Properties predicted by machine learning for possibly hypothetical materials (not simulated directly)

ML-r2SCAN+U run on orthorhombic AmFeMgNaO6 (Cmc2_1) finished: estimated VBM–CBM gap = 0.76 eV
ML-r2SCAN run on tetragonal Hf2MoTc2W2Zn (P4/mmm) finished: estimated VBM–CBM gap = 0.00 eV
ML-r2SCAN run on Zn2GeS4 (P4122) finished: estimated VBM–CBM gap = 1.13 eV
ML-r2SCAN+U run on Co11O16 (P-4m2) finished: estimated VBM–CBM gap = 1.25 eV